Ni3Fe4Mo4 in No. 12, (10-1) slab by ML-r2SCAN -> surface energy 2.73 J/m^2
Hf6RhSe2 in No. 189, Se–Hf antisite pair, charge: 0 by ML-r2SCAN -> formation energy of a pair of neighbouring anti-site defects 3.19 eV
ZrTe2(0001) deposited on SnO2(101), coincidence cell 2 by ML-r2SCAN+rVV10 with HSE06 band edges (remark: this method failed a lab check) -> Schottky barrier height for electrons 0.16 eV
Ti3V2Rh in No. 123 by ML-r2SCAN -> shear modulus G 56 GPa
amorphous Fe0.68Zr0.16P0.09B0.07 by ML-r2SCAN (remark: a learned potential made the glass) -> mass density 7.09 g cm⁻³
amorphous Hf0.8Al0.2O1.9/WS2 monolayer interface by ML-r2SCAN with hybrid band edges (remark: a learned potential made the glass; this method failed a lab check) -> conduction-band offset (Hf0.8Al0.2O1.9 minus WS2) 1.94 eV
MgV2S4 in No. 8, (021) slab by ML-r2SCAN+rVV10 -> ionization potential 5.22 eV
Pt3Pb in contact with BP(110) by ML-r2SCAN with HSE06 band edges (remark: this method failed a lab check) -> Schottky barrier height for electrons 1.22 eV